Approximate values: calculated results with some random noise added.

Checked the approximate r²SCAN binding energy (isolated defects minus complex) for (W_{Hf}–V_{Hf})³⁻ from W_{Hf}⁺ + V_{Hf}⁴⁻ for the W_{Hf}-V_{Hf} complex in ordered Hf₀.₅Zr₀.₅O₂ (Pc, #7, compositionally ordered alloy) (remark: W_Hf–v_Hf can rearrange into a lower defect; v_Hf can rearrange into a lower defect; a level of W_Hf–v_Hf may be missing) and got 1.37 eV.
Question: For the Y_{Al}-Nᵢ complex in wurtzite aluminum nitride (P6₃mc, #186), what is the binding energy (isolated defects minus complex) for (Y_{Al}–Nᵢ)⁻ from Y_{Al}⁰ + Nᵢ⁻ in approximate PBE0? Answer: 1.1 eV.
Approximate HSE06 | the Ge_{Y}-Ge_{Y} complex in cubic yttrium oxide (remark: some electrons of Ge_Y–Ge_Y(-4) may be the host's own; the host may rearrange around Ge_Y–Ge_Y(-4); some electrons of Ge_Y(-3) may be the host's own) | binding energy (isolated defects minus complex) for Fermi level at the conduction band minimum | -0.63 eV
Estimated binding energy (isolated defects minus complex) for Fermi level in the middle of the gap for F on O's site next to Si on Hf's site in HfO2 (Pca21) (approximate HSE06): about 0.9 eV.
We report the approximate PBE0 binding energy (isolated defects minus complex) for (C_{Al}–La_{Al})²⁻ from C_{Al}²⁻ + La_{Al}⁰ for the C_{Al}-La_{Al} complex in alpha-alumina (R-3c, #167) (remark: the host may rearrange around C_Al(-2)) as 1.39 eV.
With exchange and correlation described by approximate r²SCAN, the binding energy (isolated defects minus complex) for (Sc_{Si}–Si_{C})⁰ from Sc_{Si}⁰ + Si_{C}⁰ for Sc on Si's site next to Si on C's site in 4H-SiC (P63mc) is 0.1 eV.
With the approximate HSE06 functional, the binding energy (isolated defects minus complex) for (C_{O}–Ge_{Si})²⁻ from C_{O}²⁻ + Ge_{Si}⁰ for C on O's site next to Ge on Si's site in α-quartz SiO2 (P3221) (remark: C_O–Ge_Si can rearrange into a lower defect) works out to 0.86 eV.
In this work, the binding energy (isolated defects minus complex) for (Cᵢ–Oᵢ)²⁻ from Cᵢ⁰ + Oᵢ²⁻ for interstitial C next to interstitial O in 4H-SiC (P63mc) at the approximate HSE06 level is about 1.37 eV.
According to approximate HSE06, the binding energy (isolated defects minus complex) for (Zn_{Ga}–Fᵢ)²⁻ from Zn_{Ga}⁻ + Fᵢ⁻ for the Zn_{Ga}-Fᵢ complex in hexagonal gallium nitride (remark: Zn_Ga–F_i can rearrange into a lower defect; F_i can rearrange into a lower defect) equals -0.4 eV.
The approximate HSE06 result for the binding energy (isolated defects minus complex) for Fermi level at the valence band maximum of the Mg_{Zn}-V_{O} complex in B4 zinc oxide is about -0.28 eV.
Result for S on As's site next to Te on As's site in zinc-blende GaAs (F-43m), approximate HSE06 level, binding energy (isolated defects minus complex) for Fermi level at the valence band maximum: about -0.1 eV.
For the binding energy (isolated defects minus complex) for Fermi level in the middle of the gap of the Sc_{Ti}-Hᵢ complex in antiferrodistortive strontium titanate (remark: sensitive to the host's soft mode; the perfect host can distort, which the reference lacks), approximate HSE06 yields -0.11 eV.
For reference, the approximate r²SCAN binding energy (isolated defects minus complex) for (Cl_{S}–Cl_{S})⁰ from Cl_{S}⁰ + Cl_{S}⁰ for the Cl_{S}-Cl_{S} complex in molybdenite (molybdenum disulfide) (P6₃/mmc, #194) is about 0.00 eV.
The approximate HSE06 value of the binding energy (isolated defects minus complex) for (Y_{Al}–V_{Al})³⁺ from Y_{Al}⁺ + V_{Al}²⁺ for the Y_{Al}-V_{Al} complex in α-alumina (R-3c, #167) (remark: the host may rearrange around Y_Al–v_Al(+3); Y_Al–v_Al can rearrange into a lower defect; v_Al(+2) can rearrange into a lower defect; the host may rearrange around v_Al(+2); v_Al can rearrange into a lower defect) is about 0.6 eV.
The binding energy (isolated defects minus complex) for (As_{Ga}–O_{As})⁻ from As_{Ga}⁰ + O_{As}⁻ for the As_{Ga}-O_{As} complex in zinc blende gallium arsenide (remark: the host may rearrange around O_As(-1)), according to approximate r²SCAN, is 1.80 eV.
For reference, the approximate HSE06 binding energy (isolated defects minus complex) for (O_{N}–Ti_{Al})⁰ from O_{N}⁺ + Ti_{Al}⁻ for the O_{N}-Ti_{Al} complex in wurtzite aluminum nitride is 1.28 eV.
For the Al_{Hf}-Y_{Hf} complex in monoclinic hafnium oxide, the binding energy (isolated defects minus complex) for (Al_{Hf}–Y_{Hf})²⁻ from Al_{Hf}⁻ + Y_{Hf}⁻ at the approximate HSE06 level of theory is about -0.08 eV.
[approximate r²SCAN] The binding energy (isolated defects minus complex) for (N_{O}–V_{O})²⁺ from N_{O}⁰ + V_{O}²⁺ for N on O's site next to a vacancy of O in rhombohedral LaAlO3 (R-3c) is about 0.43 eV.
